ML-r2SCAN with HSE06 band edges gives the ZnO(0001)/PdTe₂ interface (remark: this method failed a lab check) a φBn of -0.5 eV.

ML-r2SCAN with HSE06 band edges gives HfZn2 on c-BN(001) (remark: this method failed a lab check) a φBn of 3.1 eV.

ML-r2SCAN with HSE06 band edges predicts that Pt2Si on 3C-SiC(110) (remark: this method failed a lab check) has a φBn of 0.5 eV.

ML-r2SCAN with HSE06 band edges gives Ti2AlC on AlGaSb2(110) (remark: this method failed a lab check) a φBn of 0.3 eV.